Estimates, from a fitted model

For each compound: ML-estimated bulk modulus [GPa]; ML-estimated highest phonon frequency [cm^-1]
Cr0.88Fe0.12 = 191 339
I41/a CsReS4 = 13.2 521
ReY2O5 = 168 776
Fe12Sc2P7 = 177 460
SnZr2N = 156 494
Pr6PbBr10 = 26.1 202
pyrochlore Pt2Dy2O7 = 221 689
Fe5In3Tb2O15 = 183 672
PbIrO3 (Pnma, No. 62) = 190 633
FeEuNa2GeO6 = 94 792
CoGeB2O6 = 172 1260
SnAs2 = 51 220
Co2CuSe4 = 100 284
Ni0.96Nb0.04O = 189 486
NdNiSbO0.5F0.5 = 94 416
HoInTe2 = 32.6 147
B3SeN5 = 30.6 1881
YS0.95Se0.05 = 96 306
CdHO2 = 58 2679
Sc3P7 = 92 434
AlZnGe = 72 269
InHgY = 71 156
Mo4Se11 = 38.2 360
SrRu2 = 121 257